{"formula": "Sc3Ti4Mn2C10", "sg": "Cm", "xc": "ML-DFT-PBEsol", "electron-phonon resistivity at 300 K [micro-ohm cm]": 62}
{"formula": "strontium yttrium germanide (SrYGe)", "sg": "#139", "xc": "ML-DFT-PBEsol", "electron-phonon resistivity at 300 K [micro-ohm cm]": 122}
{"formula": "chromium nitride (Cr2N)", "sg": "#58", "xc": "ML-DFT-r2SCAN", "electron-phonon resistivity at 300 K [micro-ohm cm]": 52}
{"formula": "Sc8Pt7", "sg": "Fm-3m", "xc": "ML-DFT-PBEsol", "electron-phonon resistivity at 300 K [micro-ohm cm]": 50}
{"formula": "lanthanum iron silicide (La2Fe3Si5)", "sg": "#173", "xc": "ML-DFT-r2SCAN", "electron-phonon resistivity at 300 K [micro-ohm cm]": 143}
{"formula": "Ca8La21Zn3GaRu7", "sg": "#1", "xc": "ML-PBEsol with spin–orbit coupling", "electron-phonon resistivity at 300 K [micro-ohm cm]": 257}
{"formula": "Ba-Sn-Al compound BaSn2Al2", "sg": "#139", "xc": "ML-DFT-PBEsol", "electron-phonon resistivity at 300 K [micro-ohm cm]": 27.5}
{"formula": "zirconium titanium vanadium antimonide (Zr10TiV2Sb3)", "sg": "#5", "xc": "ML-DFT-r2SCAN", "electron-phonon resistivity at 300 K [micro-ohm cm]": 216}
{"formula": "V-Ga compound V3Ga", "sg": "#223", "xc": "ML-DFT-r2SCAN", "electron-phonon resistivity at 300 K [micro-ohm cm]": 118}
{"formula": "iron palladium germanide (FePdGe)", "sg": "#129", "xc": "ML-DFT-r2SCAN", "electron-phonon resistivity at 300 K [micro-ohm cm]": 28.2}
{"formula": "hafnium zirconium nitride (Hf2ZrN2)", "sg": "#166", "xc": "ML-DFT-r2SCAN", "electron-phonon resistivity at 300 K [micro-ohm cm]": 33.2}
{"formula": "Au-Al compound AuAl4", "sg": "#166", "xc": "ML-DFT-r2SCAN", "electron-phonon resistivity at 300 K [micro-ohm cm]": 6.3}
{"formula": "CaTiAl12Si3Ni", "sg": "P-3m1", "xc": "ML-DFT-r2SCAN", "electron-phonon resistivity at 300 K [micro-ohm cm]": 22.5}
{"formula": "Na2B3C3", "sg": "#193", "xc": "ML-DFT-r2SCAN", "electron-phonon resistivity at 300 K [micro-ohm cm]": 20.0}
{"formula": "In-Cu-Ag-Pd compound In2CuAgPd4", "sg": "#59", "xc": "ML-DFT-r2SCAN", "electron-phonon resistivity at 300 K [micro-ohm cm]": 4.9}
{"formula": "Ca-Mg-Zn-Sn compound CaMg2Zn3Sn3", "sg": "#143", "xc": "ML-DFT-r2SCAN", "electron-phonon resistivity at 300 K [micro-ohm cm]": 52}
{"formula": "Ti7As4", "sg": "C2/m", "xc": "ML-DFT-PBEsol", "electron-phonon resistivity at 300 K [micro-ohm cm]": 155}
{"formula": "YAl3", "sg": "R-3m", "xc": "ML-DFT-r2SCAN", "electron-phonon resistivity at 300 K [micro-ohm cm]": 18.6}
{"formula": "Y2Ag2SnAu6", "sg": "P-4m2", "xc": "ML-DFT-PBEsol", "electron-phonon resistivity at 300 K [micro-ohm cm]": 22.7}
{"formula": "FRh2B2C", "sg": "#47", "xc": "ML-DFT-r2SCAN", "electron-phonon resistivity at 300 K [micro-ohm cm]": 15.2}
{"formula": "Ti-Nb-Mo-Ru compound Ti4Nb7Mo2Ru2", "sg": "#51", "xc": "ML-DFT-PBEsol", "electron-phonon resistivity at 300 K [micro-ohm cm]": 27.3}
{"formula": "yttrium strontium phosphide (Y3SrP)", "sg": "#123", "xc": "ML-DFT-r2SCAN", "electron-phonon resistivity at 300 K [micro-ohm cm]": 84}
{"formula": "Mn-Ni-Cu compound MnNi4Cu", "sg": "#11", "xc": "ML-DFT-r2SCAN", "electron-phonon resistivity at 300 K [micro-ohm cm]": 6.0}
{"formula": "SrTiSi2AgW", "sg": "P3m1", "xc": "ML-DFT-r2SCAN", "electron-phonon resistivity at 300 K [micro-ohm cm]": 62}
{"formula": "Ba-Ga-Al compound Ba2Ga7Al", "sg": "#115", "xc": "ML-DFT-r2SCAN", "electron-phonon resistivity at 300 K [micro-ohm cm]": 26.8}
{"formula": "Th2BC", "sg": "#160", "xc": "ML-DFT-r2SCAN", "electron-phonon resistivity at 300 K [micro-ohm cm]": 57}
{"formula": "calcium chromium nitride (CaCrN2)", "sg": "#43", "xc": "ML-DFT-r2SCAN", "electron-phonon resistivity at 300 K [micro-ohm cm]": 111}
{"formula": "Sr2Sc7In19Ga3Ge14", "sg": "#156", "xc": "ML-DFT-r2SCAN", "electron-phonon resistivity at 300 K [micro-ohm cm]": 63}
{"formula": "yttrium manganese nitride (Y9Mn2N8)", "sg": "#164", "xc": "ML-DFT-PBEsol", "electron-phonon resistivity at 300 K [micro-ohm cm]": 67}
{"formula": "Sc2Ga2BPt4", "sg": "#7", "xc": "ML-PBEsol with spin–orbit coupling", "electron-phonon resistivity at 300 K [micro-ohm cm]": 65}
{"formula": "lithium yttrium silicide (LiY2Si2)", "sg": "#127", "xc": "ML-DFT-PBEsol", "electron-phonon resistivity at 300 K [micro-ohm cm]": 50}
{"formula": "hafnium titanium nitride (HfTi4N4)", "sg": "#12", "xc": "ML-DFT-r2SCAN", "electron-phonon resistivity at 300 K [micro-ohm cm]": 44.8}